Properties predicted by machine learning for real and hypothetical materials (not simulated directly):

When orthorhombic BiBS₃ in Pnma, orthorhombic is calculated with ML-r2SCAN meta-GGA, the hole mass (along c) is 1.55 m_e.

We ran ML-r2SCAN meta-GGA on KPrTeO6 in P-4m2 and found that its hole mass (along c) is 9.8 m_e.

When La3YHf4Cu4S16 in Imma is calculated with ML-r2SCAN meta-GGA, the hole mass (along c) is 1.41 m_e.

When rhombohedral Ca₂NCl in R-3m, rhombohedral is calculated with ML-r2SCAN meta-GGA, the hole mass (along c) is 22.2 m_e.

When orthorhombic RbAuTe in Pmma, orthorhombic is calculated with ML-r2SCAN+rVV10, the hole mass (along c) is 0.99 m_e.

When trigonal PbGeTeO₆ in P-31c, trigonal is calculated with ML-r2SCAN+U, the hole mass (along c) is 0.45 m_e.

When rhombohedral TlCrS₃ in R-3, rhombohedral is calculated with ML-r2SCAN+rVV10, the hole mass (along c) is 1.65 m_e.

We ran ML-r2SCAN+rVV10 on orthorhombic C₆H₃Br₃O₂ in P2₁2₁2₁, orthorhombic and found that its hole mass (along c) is 5.9 m_e.

When monoclinic LaPuO₅ in C2/c, monoclinic is calculated with ML-r2SCAN meta-GGA, the hole mass (along c) is 2.04 m_e.

When monoclinic Pb₂SiO₄ in P2₁/c, monoclinic is calculated with ML-r2SCAN meta-GGA, the hole mass (along c) is 2.19 m_e.

When rhombohedral Cs₃La₃US₈ in R-3m, rhombohedral is calculated with ML-r2SCAN+rVV10, the hole mass (along c) is 26.0 m_e.

When Na3Tb3GeS8 in C2221 is calculated with ML-r2SCAN meta-GGA, the hole mass (along c) is 2.13 m_e.

When rhombohedral Pu₂H₄Se in R-3m, rhombohedral is calculated with ML-r2SCAN meta-GGA, the hole mass (along c) is 11.8 m_e.

We ran ML-r2SCAN meta-GGA on trigonal PbInSbO₆ in P-31c, trigonal and found that its hole mass (along c) is 2.71 m_e.

We ran ML-r2SCAN meta-GGA on orthorhombic CaSc₂Te₄ in Pnma, orthorhombic and found that its hole mass (along c) is 0.74 m_e.

We ran ML-r2SCAN meta-GGA on tetragonal Y₂TcO₅ in I4/m, tetragonal and found that its hole mass (along c) is 3.0 m_e.

When orthorhombic KInH₄ in Pnma, orthorhombic is calculated with ML-r2SCAN meta-GGA, the hole mass (along c) is 2.84 m_e.

When CsKNa2Ag4I8 in P-1 is calculated with ML-r2SCAN+rVV10, the hole mass (along c) is 1.98 m_e.

We ran ML-r2SCAN+rVV10 on K5Rb15Sb10Rh4Au6 in P-1 and found that its hole mass (along c) is 4.1 m_e.

We ran ML-r2SCAN+rVV10 on monoclinic GaSnBrCl₄ in C2/m, monoclinic and found that its hole mass (along c) is 1.68 m_e.

When orthorhombic Li₂MoNbS₄ in Fddd, orthorhombic is calculated with ML-r2SCAN meta-GGA, the hole mass (along c) is 2.07 m_e.

We ran ML-r2SCAN+rVV10 on orthorhombic K₂LiTl₃Br₁₂ in Pnna, orthorhombic and found that its hole mass (along c) is 7.4 m_e.

We ran ML-r2SCAN+rVV10 on orthorhombic Cs₃Ag₂Cl₅ in Immm, orthorhombic and found that its hole mass (along c) is 7.3 m_e.

We ran ML-r2SCAN+U on rhombohedral MnGa₂Sb₂(PO₄)₆ in R-3, rhombohedral and found that its hole mass (along c) is 8.9 m_e.

When monoclinic NaV₄O₉ in Pc, monoclinic is calculated with ML-r2SCAN+U+rVV10, the hole mass (along c) is 13.7 m_e.

We ran ML-r2SCAN meta-GGA on Ga2Al2SiO8 in C2/m and found that its hole mass (along c) is 4.1 m_e.

We ran ML-r2SCAN+rVV10 on trigonal Cs₆K₆Hg₃Sb₄As₂ in P3m1, trigonal and found that its hole mass (along c) is 3.4 m_e.

When trigonal BiRaClO₆ in P312, trigonal is calculated with ML-r2SCAN meta-GGA, the hole mass (along c) is 4.2 m_e.

When monoclinic CsPaBr₄ in C2/m, monoclinic is calculated with ML-r2SCAN+rVV10, the hole mass (along c) is 6.9 m_e.

We ran ML-r2SCAN+rVV10 on orthorhombic RbScGeBr₆ in Pmm2, orthorhombic and found that its hole mass (along c) is 13.6 m_e.

When NaTbMo2O8 in Pbcn is calculated with ML-r2SCAN meta-GGA, the hole mass (along c) is 5.6 m_e.

When trigonal Ba₃Ga₂TiO₈ in P-3m1, trigonal is calculated with ML-r2SCAN meta-GGA, the hole mass (along c) is 5.3 m_e.